Formula & Theory & Valence band offset (film relative to the substrate) [eV] \\
\hline
Cs₂SnCl₆(110)/Ar(110) heterostructure & ML-r²SCAN+rVV10 with HSE06 band edges & 2.9 \\